The numbers that follow are not calculations or measurements: all are machine-learned estimates of what the specified method would give. Some random noise has been added.

According to ML-estimated hybrid DFT (HSE06), the total vacancy-dopant binding energy for a vacancy whose nearest neighbours include three B and one Zn in diamond cubic Si (Fd-3m) (remark: all defects neutral) equals 3.5 eV.
The ML-estimated DFT (r2SCAN) result for the interfacial segregation energy of one chromium atom in an interstitial position at an interface site in the a-HfO1.22N0.52/SiGe(100) stack (remark: an idealized interface; a learned potential made the glass) is -0.5 eV.
Q: What is the ML-estimated hybrid DFT (HSE06) binding energy Eb for neutral defects (positive if bound) for the N–Al complex (N_S–Al_W) in 2H-WS2 (P63/mmc, #194)? A: 0.48 eV.
For substitutional Al neighboring substitutional N in Ge, ML-estimated hybrid DFT (HSE06) gives the binding energy E_b for neutral defects (positive = bound) as 1.66 eV.
The segregation energy (dopant energy at the best interface site minus that inside the semiconductor) that ML-estimated DFT (r2SCAN) assigns to carbon on a host lattice site at the plane of contact between a-Al2O3 and Si(100) (remark: an idealized interface; a learned potential made the glass) is about -1.6 eV.
[ML-estimated DFT (r2SCAN)] The separation energy per unit area (after relaxation, impurity kept on the side that minimizes the energy) for Ta2C(0001) covered first with hydrogen impurities at 1.0e15 cm⁻² and then with Li(110) (remark: not checked against measurements) is 1.55 J m⁻².
We consider Rh(001) on ScPO4(100) with carbon at 1.8 atoms per nm² between them (remark: this method failed a lab check: a work of adhesion's change between two substrates), for which the ML-estimated r2SCAN+rVV10 work of separation is 0.7 J m⁻².
With ML-estimated hybrid DFT (HSE06), the total neutral-cluster binding energy for a vacancy with two Ga and one P on neighbouring lattice sites in diamond cubic Si (Fd-3m) is 4.4 eV.
This section concerns the EuSi2 (ThSi2 type)/Si(110) heterointerface hosting a substitutional nitrogen atom (remark: an idealized interface), whose interface segregation energy in ML-estimated DFT (r2SCAN) is about -3.7 eV.
The impurity-modified work of separation for the Cu(111)/V2O5(001) interface after the addition of 13.5 atoms of nitrogen per square nanometre (remark: not checked against measurements), according to ML-estimated DFT (r2SCAN), is 0.2 J m⁻².
In this work, the complex binding energy (neutral defects, positive means attraction) for a vacancy of Y next to N on O's site in cubic Y2O3 (Ia-3) at the ML-estimated hybrid DFT (HSE06) level is 1.7 eV.
When the S2Zn2V cluster in diamond cubic Si (Fd-3m) is treated with ML-estimated hybrid DFT (HSE06), the total complex binding energy (summed formation energies of the neutral constituents minus that of the neutral cluster) is about 8.97 eV.
Property: total binding energy (neutral cluster relative to all its separate neutral parts, positive if bound); system: the BiZnV cluster in diamond-cubic Ge (Fd-3m); ML-estimated hybrid DFT (HSE06) value: about 2.6 eV.
If you need the relaxed separation work (lower of the values for leaving the impurity on the film or on the substrate) for TiN(001)/Hf-ended SrHfO3(101) with 10.5 chlorine atoms per square nanometre between film and substrate (remark: this method failed a lab check: a work of adhesion's change between two substrates), ML-estimated r2SCAN+rVV10 gives about 0.8 J m⁻².
With the ML-estimated r2SCAN+rVV10 functional, the work of separation after relaxation for an interface holding a sheet density of 4.2e14 nitrogen atoms per cm² between Na(110) and B-ended TiB2(0001) (remark: this method has passed no lab check, and failed one on pairs that react) works out to 2.7 J m⁻².
[ML-estimated hybrid DFT (HSE06)] The binding energy (positive if they attract) (between neutral defects) for an interstitial zirconium atom next to an interstitial iron atom in Si (elemental silicon) is 1.3 eV.
